Estimates, from a fitted model

The ML-estimated band gap of In2AgTe2As is generally given as 1.09 eV.
The ML-estimated direct bandgap of Cs1.8In0.2AgBiI2Br4 is generally given as 1.55 electron-volts.
The ML-estimated linear thermal expansion coefficient of Zr0.8Ti0.2N is generally given as 7.8 10⁻⁶/K.
The ML-estimated band gap of ZnHg3(TeCl2)2 is generally given as 2.57 eV.